A fitted model's guesses (not first-principles results)

Q: What does ML-HSE06 hybrid DFT give for the (0001) surface of MgSc6SiO12 (R-3) (from the bulk band edges)?
A: The IP is 6.2 eV.

Task: estimate the ML-r2SCAN meta-GGA result for a (10-1)-oriented monoclinic Mg2GeZrN4 surface (#4) (from the bulk band edges).
Answer: IP 4.8 eV